# Values estimated by a neural network for known or invented materials

ML-HSE06+SOC predicts that In0.1875Ga0.8125P/GaAs0.625P0.375 on GaAs0.5P0.5(110) (remark: this method failed a lab check) has a barrier height for holes going from the first layer to the second layer of -0.35 eV. ML-HSE06+SOC gives AlAs/In0.25Ga0.75As on GaAs(001) (remark: this method failed a lab check) a barrier height for holes going from the first layer to the second layer of -0.68 eV. ML-HSE06+SOC gives the In0.1875Al0.125Ga0.6875As/Ge0.9375Si0.0625 heterojunction grown on Ge(110) (remark: this method failed a lab check) a barrier height for holes going from the first layer to the second layer of -0.52 eV. ML-HSE06+SOC predicts that AlAs0.875P0.125/In0.25Al0.75As on GaAs(001) (remark: this method failed a lab check) has a barrier height for holes going from the first layer to the second layer of -0.30 eV. ML-HSE06+SOC gives the Ga0.125Al0.875As/In0.25Al0.125Ga0.625As0.875P0.125 heterojunction grown on AlAs0.6875P0.3125(001) (remark: this method failed a lab check) a barrier height for holes going from the first layer to the second layer of -0.47 eV. ML-HSE06+SOC predicts that In0.1875Ga0.8125Sb/In0.625Al0.1875Ga0.1875As0.5Sb0.5 on In0.25Al0.75As0.25Sb0.75(001) (remark: this method failed a lab check) has a barrier height for holes going from the first layer to the second layer of 0.37 eV. ML-HSE06+SOC predicts that the In0.25Ga0.75As0.0625Sb0.9375/Zn0.8125Hg0.1875Te heterojunction grown on InP(001) (remark: this method failed a lab check) has a barrier height for holes going from the first layer to the second layer of 0.65 eV. ML-HSE06+SOC predicts that Al0.9375Ga0.0625As/Si0.375Ge0.5625Sn0.0625 on Al0.75Ga0.25As(110) (remark: this method failed a lab check) has a barrier height for holes going from the first layer to the second layer of -0.99 eV. ML-HSE06+SOC gives the Ga0.1875In0.8125As/Hg0.4375Cd0.125Mg0.4375S0.75Se0.25 heterojunction grown on Al0.5625Ga0.4375Sb(001) (remark: this method failed a lab check) a barrier height for holes going from the first layer to the second layer of 0.96 eV. ML-HSE06+SOC predicts that InAs0.4375P0.5625/ZnS0.375Te0.625 on GaAs(001) (remark: this method failed a lab check) has a barrier height for holes going from the first layer to the second layer of 0.13 eV. ML-HSE06+SOC predicts that the In0.1875Al0.0625Ga0.75As/Al0.75Ga0.25As0.6875Sb0.3125 heterojunction grown on GaAs(001) (remark: this method failed a lab check) has a barrier height for holes going from the first layer to the second layer of -0.11 eV. ML-HSE06+SOC predicts that the Ga0.875In0.125As/Ga0.375Al0.625P heterojunction grown on GaP(001) (remark: this method failed a lab check) has a barrier height for holes going from the first layer to the second layer of 1.16 eV. ML-HSE06+SOC gives In0.25Ga0.75N/Mg0.3125Zn0.6875O on AlN(0001) (remark: this method failed a lab check) a barrier height for holes going from the first layer to the second layer of 0.52 eV. ML-HSE06+SOC gives the In0.375Al0.25Ga0.375As0.5Sb0.5/CdSe0.125S0.875 heterojunction grown on InAs(001) (remark: this method failed a lab check) a barrier height for holes going from the first layer to the second layer of 1.40 eV. ML-HSE06+SOC predicts that the Mg0.75Cd0.25S/GaAs0.25P0.625Sb0.125 heterojunction grown on GaAs(001) (remark: this method failed a lab check) has a barrier height for holes going from the first layer to the second layer of -2.12 eV. ML-HSE06+SOC predicts that the MgSe/Al0.625Ga0.375As0.375Sb0.625 heterojunction grown on GaSb(001) (remark: this method failed a lab check) has a barrier height for holes going from the first layer to the second layer of -2.03 eV. ML-HSE06+SOC predicts that the GaP0.6875As0.3125/In0.375Al0.5Ga0.125As0.875P0.125 heterojunction grown on GaP(001) (remark: this method failed a lab check) has a barrier height for holes going from the first layer to the second layer of -0.25 eV. ML-HSE06+SOC predicts that In0.3125Ga0.6875As/MgS on InP(001) (remark: this method failed a lab check) has a barrier height for holes going from the first layer to the second layer of 2.29 eV. ML-HSE06+SOC predicts that the In0.75Ga0.25As0.4375P0.5625/AlAs heterojunction grown on InP(001) (remark: this method failed a lab check) has a barrier height for holes going from the first layer to the second layer of 0.17 eV. ML-HSE06+SOC gives the In0.1875Ga0.8125As0.6875Sb0.3125/Cd0.375Mg0.625S0.125Se0.875 heterojunction grown on InP(110) (remark: this method failed a lab check) a barrier height for holes going from the first layer to the second layer of 1.78 eV. ML-HSE06+SOC predicts that the InP0.6875As0.3125/Ga0.1875In0.8125As heterojunction grown on InP(001) (remark: this method failed a lab check) has a barrier height for holes going from the first layer to the second layer of -0.33 eV. ML-HSE06+SOC predicts that the GaP0.375As0.625/Al0.5Ga0.5As0.625P0.375 heterojunction grown on Al0.375Ga0.625P(001) (remark: this method failed a lab check) has a barrier height for holes going from the first layer to the second layer of 0.30 eV. ML-HSE06+SOC gives the In0.625Ga0.375As0.875Sb0.125/Ga0.0625In0.9375P heterojunction grown on GaSb(001) (remark: this method failed a lab check) a barrier height for holes going from the first layer to the second layer of 0.40 eV. ML-HSE06+SOC predicts that InAs0.9375P0.0625/In0.5625Al0.4375As on Hg0.5Cd0.5S(001) (remark: this method failed a lab check) has a barrier height for holes going from the first layer to the second layer of 0.32 eV.